{"compound": "La2Ta3Si4 (001) surface", "space_group": "P21/c, monoclinic", "method": "ML-r2SCAN+rVV10", "workfunction [eV]": 3.20}
{"compound": "BaTiCdSiP2N2", "space_group": "P1, triclinic", "system": "neutral P vacancy defect, P-rich limit", "method": "ML-r²SCAN", "E_form [eV]": 2.26}
{"compound": "MgGaSe(BSe3)", "space_group": "Pnma, orthorhombic", "system": "300 K", "method": "ML-r²SCAN", "lattice thermal conductivity without isotope scattering [W/(m K)]": 2.80}
{"compound": "C2/m AlNbO4(20-1) on P-4m2 AlInAs2(001) [zincblende (100)]", "method": "ML-r2SCAN+rVV10", "remark": "this method failed a lab check", "W_sep [J m-2]": 0.66}
{"compound": "Na2Ag2ZnF6", "space_group": "C2/m, monoclinic", "method": "ML-r²SCAN", "estimated bandgap [eV]": 2.22}
{"compound": "Ra2Zn2P2O", "space_group": "P1, triclinic", "method": "ML-r²SCAN", "remark": "without LO-TO splitting", "top zone-centre optical mode [cm^-1]": 422}
{"compound": "monolayer SnSe2 on ZrSiTe", "method": "ML-r2SCAN+rVV10 with HSE06 band edges", "remark": "this method failed a lab check", "Schottky barrier to the conduction band [eV]": 0.24}
{"compound": "cubic LaCd(110)/orthorhombic strontium metatantalate (001) stack", "method": "ML-r2SCAN+rVV10 with HSE06 band edges", "remark": "this method failed a lab check", "Schottky barrier to the conduction band [eV]": 0.28}